Surrogate-model predictions

Calculations on Bi2In4S9(001) (P21/m) deposited on Sb2Se3(100) (Pnma) with ML-r²SCAN+rVV10 yield a work of separation W_sep of 0.5 J/m^2.
With ML-r²SCAN+rVV10, we obtain for BaPd(010) (Cmcm) deposited on RuAl(110) (Pm-3m) a work of separation W_sep of 1.6 J/m^2.
Calculations on BeTe(100) (F-43m) deposited on InGaSb2(001) (P-4m2) [zincblende (100)] with ML-r²SCAN+rVV10 yield a work of separation W_sep of 0.8 J/m^2.
With ML-r²SCAN+rVV10, we obtain for Fm-3m PbSe(111) on R-3 MgTiO3(0001) a work of separation W_sep of 0.8 J/m^2.
With ML-r²SCAN+rVV10, we obtain for LaPt2(100) (Fd-3m) deposited on SrRuO3(010) (Pnma) a work of separation W_sep of 4.7 J/m^2.
With ML-r²SCAN+rVV10, we obtain for NbTe2(20-1) (C2/m) deposited on ZrO2(110) (Fm-3m) (remark: this method failed a lab check: work of separation) a work of separation W_sep of 0.5 J/m^2.
With ML-r²SCAN+rVV10, we obtain for CrO2(101) (P42/mnm) deposited on Be(10-10) (P63/mmc) a work of separation W_sep of 3.1 J/m^2.
With ML-r²SCAN+rVV10, we obtain for WN(10-10) (P-6m2) deposited on RbHoSe2(10-11) (R-3m) (remark: this method failed a lab check: work of separation) a work of separation W_sep of 0.3 J/m^2.
Calculations on Fm-3m Co2FeAl(110) on C2/m Sb2AsS2(20-1) with ML-r²SCAN+rVV10 (remark: this method failed a lab check: work of separation) yield a work of separation W_sep of 1.6 J/m^2.
Calculations on the Nb(110)–Al-terminated 211 MAX-structured Nb2AlC(0001) interface with ML-r²SCAN+rVV10 (remark: this method has passed no lab check, and failed one on pairs that react) yield a work of separation W_sep of 4.1 J/m^2.
Calculations on ScAl3(111) (Pm-3m) deposited on Cu3Al(001) (Pmmn) with ML-r²SCAN+rVV10 yield a work of separation W_sep of 2.8 J/m^2.
Calculations on the Y(0001)–Co2Si-structured Ni2Si(101) interface with ML-r²SCAN+rVV10 (remark: this method has passed no lab check, and failed one on pairs that react) yield a work of separation W_sep of 3.6 J/m^2.